We used a machine-learned model to estimate what the named method would give for every value below; these are not calculations or measurements. Some random noise has been added.

The ML-predicted HSE06 E_b (neutral defects, positive means attraction) for a pair made of an interstitial vanadium atom and an interstitial vanadium atom in diamond cubic Si (Fd-3m) is 1.23 eV.
ML-predicted HSE06 puts the binding energy (positive if they attract) (between neutral defects) for a Pt interstitial complexed with substitutional Sb in diamond cubic Si (Fd-3m, No. 227) at about 0.3 eV.
In ML-predicted HSE06, the binding energy (positive if they attract) (between neutral defects) associated with the Bi_Si-Mg_Si associate in zinc-blende SiGe (chemically ordered alloy) is 0.87 eV.
Q: What is the ML-predicted HSE06 binding energy E_b for neutral pair from neutral constituents (positive = bound) for the sodium-boron pair (Na_Ge–B_Ge) in α-Ge? A: 1.1 eV.
Estimated E_b (neutral defects, > 0 is attractive) for Se on Ge's site next to Sn on Ge's site in diamond-cubic Ge (Fd-3m) (ML-predicted HSE06): about 0.5 eV.
The Eb (neutral defects, energy cost of separating the pair) for P_Ge-La_Ge in Ge, according to ML-predicted HSE06, is 1.6 eV.
Checked the ML-predicted HSE06 neutral-interstitial binding energy for interstitial Pd attached to a complex of one vacancy and four S on adjoining lattice sites in diamond cubic Si (Fd-3m) and got 1.0 eV.
This section concerns a single Sn3BeV defect in diamond-cubic Ge (Fd$\bar{3}$m, cubic) (remark: all defects neutral), whose cumulative binding energy in ML-predicted HSE06 is about 2.6 eV.
Within ML-predicted HSE06, the overall cluster binding energy (all species neutral, positive when more stable than the fully separated parts) for a vacancy with three N and one Be on neighbouring lattice sites in diamond-cubic Ge (Fd-3m, no. 227) comes to 5.7 eV.
We report the ML-predicted HSE06 incremental interstitial binding energy for an interstitial S atom trapped by a dopant-vacancy complex of composition Sn2V in Ge (remark: all defects neutral) as 2.7 eV.
If ML-predicted HSE06 is used for the Cl_i defect trapped by the vacancy-dopant cluster Be3V in germanium (Ge) (remark: all defects neutral), the resulting interstitial-to-cluster binding energy is about 5.5 eV.
This section concerns a substitutional C dopant adjacent to a Hf interstitial defect in diamond cubic Si, whose binding energy of the complex (energy cost of separating the pair) for neutral pair from neutral constituents in ML-predicted HSE06 is 0.5 eV.
For the complex binding energy (neutral defects, > 0 is attractive) of the zirconium-aluminum pair (Zr_{i}–Al_{i}) in zinc-blende SiGe (F-43m, an ordered alloy), ML-predicted HSE06 yields about 1.0 eV.
Using ML-predicted HSE06, we find that the neutral-interstitial binding energy for a single Zn2V defect in diamond-cubic Ge with an interstitial O atom attached is 2.46 eV.
